Properties predicted by machine learning for known or invented materials (not calculations):

ML-r2SCAN+rVV10 run on film of Im-3m lithium(111) on Cmc21 Ag2GeS3(100) (remark: this method failed a lab check) finished: work per unit area to separate the interface into two free surfaces = 2.19 J/m²
ML-r2SCAN+rVV10 run on R32 Ga7Te10(01-12) on P2/c Lu2WO6(100) (remark: this method failed a lab check) finished: work per unit area to separate the interface into two free surfaces = 0.87 J/m²
ML-r2SCAN+rVV10 run on film of P4/mmm MnPd(101) on Im-3m chromium(110), lattice match 4 (remark: this method failed a lab check) finished: work per unit area to separate the interface into two free surfaces = 4.14 J/m²
ML-r2SCAN+rVV10 run on film of Fm-3m strontium oxide (100) on P-3m1 SrMg2As2(0001) (remark: this method failed a lab check) finished: work per unit area to separate the interface into two free surfaces = 0.91 J/m²